| crystal | space group | case | method | result |
|---|---|---|---|---|
| Rb2Ba6Ag4Se6S3 | P2/m | temperature: 300 | ML-r²SCAN+rVV10 | r2SCAN-BTE orientationally averaged lattice thermal conductivity at 300 K in the isotopically pure limit 0.99 W/(m·K) |
| RbPuGeTe3 | P2_1/m, #11 | at a temperature of 300 K | ML-r²SCAN+rVV10 | lattice thermal conductivity κ_l in the absence of isotopic disorder 0.83 W/(m·K) |
| MnInF5 | C2/c, #15 | - | ML-r2SCAN meta-GGA | r2SCAN-BTE orientationally averaged lattice thermal conductivity at 300 K in the isotopically pure limit 1.80 W/(m·K) |
| NbVCo2Si2 | Pm, #6 | temperature: 300 | ML-r2SCAN meta-GGA | r2SCAN-BTE orientationally averaged lattice thermal conductivity at 300 K in the isotopically pure limit 32.0 W/(m·K) |